Cs3KCu2Bi2 (P3m1) by ML-r2SCAN+rVV10 shifted to the HSE06 gap -> long-wavelength birefringence 0.4